Values estimated by a neural network for known or invented materials (not first-principles results)

| crystal | functional | remark | result |
|---|---|---|---|
| orthorhombic BaCu₂S₂(001) with a cubic manganese selenide (100) overlayer | ML-r²SCAN+rVV10 with HSE06 band edges | - | VBM of MnSe relative to BaCu₂S₂ 0.0 eV |
| cubic carbon(100) with an orthorhombic dicalcium germanide (100) overlayer | ML-r²SCAN+rVV10 with HSE06 band edges | - | VBM of Ca₂Ge relative to C 1.1 eV |
| tetragonal actinium oxybromide (001) with a tetragonal magnesium fluoride (101) overlayer | ML-r²SCAN+rVV10 with HSE06 band edges | - | VBM of MgF₂ relative to AcOBr -3.0 eV |
| rhombohedral strontium cyanamide (011̄2) with a tetragonal bismuth oxyselenide (101) overlayer | ML-r²SCAN+rVV10 with HSE06 band edges | - | VBM of Bi₂O₂Se relative to SrCN₂ 0.6 eV |
| orthorhombic gold(III) oxide (110) with a cubic aluminum arsenide (110) overlayer | ML-r²SCAN+rVV10 with HSE06 band edges | - | VBM of AlAs relative to Au₂O₃ 0.7 eV |
| titanium dioxide (101) (P4₂/mnm) with a tetragonal lanthanum oxyfluoride (001) overlayer, lattice match 3 | ML-r²SCAN+rVV10 with HSE06 band edges | - | VBM of LaOF relative to TiO₂ -0.3 eV |
| orthorhombic La₂TiO₅(001) with a high-temperature hexagonal barium aluminate (0001) overlayer | ML-r²SCAN+rVV10 with HSE06 band edges | - | VBM of BaAl₂O₄ relative to La₂TiO₅ -0.4 eV |
| orthorhombic potassium peroxide (110) with a rhombohedral AgScO₂(0001) overlayer | ML-r²SCAN+rVV10 with HSE06 band edges | - | VBM of AgScO₂ relative to KO -0.1 eV |
| Fm-3m NaCl(100) on F-43m ZnTe(110) | ML-r²SCAN+rVV10 with HSE06 band edges | - | VBM of NaCl relative to ZnTe -2.8 eV |
| anosovite-type tantalum(V) nitride (110) with a cubic lithium chloride (100) overlayer | ML-r²SCAN+rVV10 with HSE06 band edges | - | VBM of LiCl relative to Ta₃N₅ -2.0 eV |
| orthorhombic perovskite gadolinium orthogallate (100) with an orthorhombic Rb₂PtS₂(011) overlayer | ML-r²SCAN+rVV10 with HSE06 band edges | 4f levels left out | VBM of Rb₂PtS₂ relative to GdGaO₃ 3.2 eV |
| orthorhombic bismuth indate (110) with a rutile-type cobalt(II) fluoride (100) overlayer | ML-r²SCAN+rVV10 with HSE06 band edges | - | VBM of CoF₂ relative to BiInO₃ -0.3 eV |
| cubic cadmium sulfide (110) with an indium monoselenide (0001) (P6₃/mmc) overlayer | ML-r²SCAN+rVV10 with HSE06 band edges | - | VBM of InSe relative to CdS 0.8 eV |
| tetragonal strontium hydride bromide (001) with a cubic germanium telluride (111) overlayer | ML-r²SCAN+rVV10 with HSE06 band edges | - | VBM of GeTe relative to SrHBr 2.6 eV |
| corundum-type chromia(0001) with a rhombohedral yttrium oxyfluoride (0001) overlayer | ML-r²SCAN+rVV10 with HSE06 band edges | - | VBM of YOF relative to Cr₂O₃ -1.4 eV |
| rhombohedral RbLaS₂(101̄4) with a tetragonal tin(IV) fluoride (001) overlayer | ML-r²SCAN+rVV10 with HSE06 band edges | - | VBM of SnF₄ relative to RbLaS₂ -5.2 eV |
| I4/mmm La2O2Te(103) on R-3c NdAlO3(01-12) | ML-r²SCAN+rVV10 with HSE06 band edges | 4f levels left out | VBM of La₂O₂Te relative to NdAlO₃ 2.0 eV |
| rhombohedral NaErS₂(101̄4) with an orthorhombic silicon diselenide (010) overlayer | ML-r²SCAN+rVV10 with HSE06 band edges | 4f levels left out | VBM of SiSe₂ relative to NaErS₂ -0.8 eV |
| orthorhombic dicalcium germanide (001) with a hexagonal boron nitride (0001) overlayer | ML-r²SCAN+rVV10 with HSE06 band edges | - | VBM of BN relative to Ca₂Ge -4.4 eV |
| orthorhombic HfGeTe₄(010) with a B1 potassium fluoride (100) overlayer | ML-r²SCAN+rVV10 with HSE06 band edges | - | VBM of KF relative to HfGeTe₄ -3.5 eV |
| cubic silicon(111) with a hexagonal BaAgSb(101̄0) overlayer, lattice match 3 | ML-r²SCAN+rVV10 with HSE06 band edges | - | VBM of BaAgSb relative to Si 0.7 eV |
| F-43m NbFeSb(110) on C2/m Ga2O3(100) | ML-r²SCAN+rVV10 with HSE06 band edges | - | VBM of NbFeSb relative to Ga₂O₃ 3.3 eV |
| tetragonal calcium peroxide (001) with an α-BaCu₂Se₂(001) overlayer | ML-r²SCAN+rVV10 with HSE06 band edges | - | VBM of BaCu₂Se₂ relative to CaO₂ 2.3 eV |
| thulium oxyselenide (011̄1) (P3̄m1) with an orthorhombic zinc chloride (110) overlayer | ML-r²SCAN+rVV10 with HSE06 band edges | 4f levels left out | VBM of ZnCl₂ relative to Tm₂O₂Se -2.7 eV |